Estimates, from a fitted model

Columns: ML-estimated band gap [electron volts]; ML-estimated Debye temperature [K]
Ta3Tl2OF12 (Cm): 4.21 186
Mg3Al6Fe4Te2Se14: 1.91 236
As₄Pd₇S₁₇: 1.75 191
Tl₂HgSn₃Se₈: 1.45 147
Li₃AsWO₇: 4.23 422
La4Co(SbS5)2: 1.14 260
SrScCuSe₃: 1.71 251
Sr₂GeS₂Te₂: 1.49 206
Cs2InNaBr6: 3.53 147
BiSb₂Se₄Br: 1.11 162
EuScGeSe₄: 1.50 219
CsAl₃S₅: 4.42 254
tetragonal LaAg₂N₂ (I4/mmm, #139): 1.16 278
Cu0.22Sb0.3Bi1.7Te3: 0.25 154
GdCd4Bi3O10: 2.78 276
CsSb0.96As0.04: 0.61 112